Estimates for ideal, clean interfaces

* hexagonal Zn(0001) on tetragonal V5Si3(110): ML-estimated r²SCAN+rVV10 ideal work of separation (W_sep) 2.9 J/m^2
* cubic LuPd(111) on monoclinic SrBi2O4(100): ML-estimated r²SCAN+rVV10 (remark: this method failed a lab check: work of separation) ideal work of separation (W_sep) 1.05 J/m^2
* Im-3m Na(100) on P42/mnm CrO2(110): ML-estimated r²SCAN+rVV10 ideal work of separation (W_sep) 2.06 J/m^2
* hexagonal TaGe2(10-11) on tetragonal Hf3Ge(100): ML-estimated r²SCAN+rVV10 ideal work of separation (W_sep) 3.96 J/m^2
* cubic Ir(111) on cubic BaZrO3(100): ML-estimated r²SCAN+rVV10 (remark: this method failed a lab check: work of separation) ideal work of separation (W_sep) 1.46 J/m^2
* I4/mcm Mo2B(001) on Fm-3m LaMg3(100): ML-estimated r²SCAN+rVV10 ideal work of separation (W_sep) 3.18 J/m^2
* tetragonal InGaP2(100) [zincblende (110)] on cubic GaP(100): ML-estimated r²SCAN+rVV10 ideal work of separation (W_sep) 0.98 J/m^2
* hexagonal MoP(10-11) on orthorhombic BaPdS2(110): ML-estimated r²SCAN+rVV10 (remark: this method failed a lab check: work of separation) ideal work of separation (W_sep) 1.67 J/m^2
* cubic Mo3Si(110) on orthorhombic Ag2SeO4(011): ML-estimated r²SCAN+rVV10 (remark: this method failed a lab check: work of separation) ideal work of separation (W_sep) 3.3 J/m^2
* cubic Ca4Al6O13(100) on cubic ScAuSn(100): ML-estimated r²SCAN+rVV10 ideal work of separation (W_sep) 1.19 J/m^2
* trigonal Si3N4(10-10) on orthorhombic BaSiN2(010): ML-estimated r²SCAN+rVV10 ideal work of separation (W_sep) 2.3 J/m^2
* trigonal Sb2Te(0001) on cubic Na3OCl(100): ML-estimated r²SCAN+rVV10 (remark: this method failed a lab check: work of separation) ideal work of separation (W_sep) 0.42 J/m^2
* hexagonal Ti3Al(0001) on rhombohedral Ba3As2O8(0001): ML-estimated r²SCAN+rVV10 (remark: this method failed a lab check: work of separation) ideal work of separation (W_sep) 0.92 J/m^2
* monoclinic YTaO4(001) on cubic SiGe(110): ML-estimated r²SCAN+rVV10 ideal work of separation (W_sep) 1.07 J/m^2
* P4/mmm FeNi(100) on Fm-3m PrH2(110): ML-estimated r²SCAN+rVV10 ideal work of separation (W_sep) 2.42 J/m^2
* cubic Ge(110) on tetragonal ZnSiAs2(110): ML-estimated r²SCAN+rVV10 ideal work of separation (W_sep) 2.12 J/m^2